Estimates, from a fitted model

Columns: ML-estimated melting point [K]; ML-estimated Debye temperature [K]
CdH<sub>2</sub> (Fm-3m) is 474, 248
AuSnI<sub>7</sub> is 485, 102
Sr<sub>4</sub>V<sub>2</sub>Se<sub>9</sub> is 1286, 191
Rb8Re3WBr6Cl18 is 716, 138
MgLu<sub>2</sub>O<sub>4</sub> is 2461, 420
Yb<sub>3</sub>P<sub>3</sub>Sb<sub>2</sub>Co<sub>2</sub> is 1441, 267
Tl<sub>2</sub>Nd<sub>3</sub>Rb<sub>9</sub>Br<sub>20</sub> is 868, 125
CaCd2 (P63/mmc) is 980, 223
ErP<sub>2</sub>S<sub>2</sub> is 1430, 298
Ba<sub>2</sub>CsI<sub>5</sub> is 925, 124
WS2Cl12 is 371, 148
W<sub>3</sub>In<sub>2</sub>Se<sub>6</sub>S<sub>3</sub> is 1318, 203
V2O is 2112, 583
Ga<sub>9</sub>Ru<sub>8</sub>Tm<sub>26</sub> is 1366, 223
TeAuBr7 is 391, 105
erbium orthoniobate is 2079, 432